Wherever a method is named below, the value is a machine-learned estimate of what it would give, not a calculation or measurement. Some random noise has been added.

In the surrogate r2SCAN description of Ga on a host lattice site at the Nb3In/Si(111) interface (remark: an idealized interface), the interfacial segregation energy is -0.9 eV.
System: Pt(111) in contact with rutile-type TiO2(110) across an interface containing 9.1 atoms of F per square nanometre (remark: not checked against measurements); functional: surrogate r2SCAN; work of separation: 0.76 J/m2.
For the nearest-neighbour configuration of the Cu_i defect and Br on a host lattice site in Ge, the neutral-state binding energy expected from surrogate HSE06 is 1.8 eV.
Estimated best-site segregation energy (interface minus semiconductor interior) for Al substituting for Si at the buried interface of VGe2 (CrSi2 type)-covered SiGe(001) (remark: an idealized interface) (surrogate r2SCAN): about -0.8 eV.
This section concerns a defect pair in germanium with Ag at a site normally held by Ge next to a single Sr atom replacing Ge, whose pairing energy (isolated neutral defects minus neutral pair, positive if bound) in surrogate HSE06 is 1.65 eV.
Within surrogate HSE06, the pair dissociation energy (energy needed to split the neutral pair into isolated neutral defects) for the 1NN complex of the Ni interstitial with a vacant B site in bulk hexagonal BN comes to 7.6 eV.
Based on surrogate HSE06, the binding energy (neutral pair relative to its separate neutral parts, positive if bound) for the Ag-on-Ge substitution paired with an interstitial W atom at nearest-neighbour distance in SiGe, ordered as zinc blende (the real alloy is random) is estimated at 1.4 eV.
